Surrogate-model predictions

Within estimated HSE, the oxygen interstitial complexed with substitutional zinc in diamond-cubic Ge is found to have a complex binding energy (energy released on pairing) for Zn_Ge^-2 + O_i^0 + h⁺ → (Zn_Ge–O_i)^-1 of 0.13 eV.
Within surrogate HSE, the carbon interstitial complexed with gallium-site cadmium in alpha-GaN is found to have a complex binding energy (energy released on pairing) for neutral defects of 2.44 eV.